Estimated by a model fitted to DFT

Within ML-r2SCAN+rVV10, B2 NdZn(110)/cubic SrTiO3(100) (remark: this method failed a lab check: work of separation) is found to have a work of separation of 1.96 J/m^2.
Within ML-r2SCAN+rVV10, a film of Y(0001) on baddeleyite-type ZrO2(−111) (remark: this method failed a lab check: a work of adhesion's change between two substrates) is found to have a work of separation of 1.96 J/m^2.